formula, symmetry, method, interband ε_2 at 1.25 eV
LaYPtGa, Amm2, ML-r2SCAN meta-GGA, 27.7